Estimates, from a fitted model

Columns: ML-estimated indentation hardness [HV]; ML-estimated melting point [K]; ML-estimated bulk modulus B [GPa]; ML-estimated enthalpy of formation ΔH_f [eV per atom]
Nb2Cr2O3 | 1100, 2100, 170, -1.85
As0.7N0.3 | 300, 790, 37, 0.15
Sc2Co4BAu2 | 765, 1500, 170, -0.46
Eu-Au-Ga compound EuAu2Ga2 | 300, 1200, 80, -0.61
Cu0.024Ag0.006As1.94Te2.94 | 150, 650, 32, -0.05
La5O3 | 370, 1900, 55, -2.36
In4SiC4 | 609, 1100, 100, 0.40
cerium scandium telluride CeScTe3 | 210, 1600, 51, -1.55
YTe6 | 130, 900, 27, -0.54
samarium sulfide SmS3 | 310, 1400, 56, -1.57
PtSb0.171In0.399Bi1.35 | 350, 950, 100, -0.31
Si0.1Mn2.66B1.9Rh5 | 637, 1700, 210, -0.43
CaBe(CS3)2 | 230, 820, 29, -0.70
Zn10CoNi8Rh18 [P4/mbm] | 350, 1400, 200, -0.26
Bi1.44Sb0.56Pt | 513, 1100, 120, -0.37
Li2Cd0.6Zn0.4SnSe4 | 170, 1100, 37, -0.89
Ba-Pr-Co-Ag compound BaPrCo3Ag | 320, 1000, 57, -0.04
MoN0.931Ge0.049 | 2400, 2100, 330, -0.45
iron niobium oxide Fe3NbO7 | 768, 1700, 170, -2.05
strontium nickel boride SrNi3B | 602, 1400, 110, -0.26
barium lanthanum copper sulfide BaLaCuS3 | 260, 1600, 53, -1.97
OZn2 | 290, 1200, 79, -0.97
Cu1.1Pt0.83Pd0.112Ni0.028Bi0.97S2.96 | 150, 1000, 59, -0.40
Ti3Mn3Fe2Si4C2 | 1000, 1700, 180, -0.56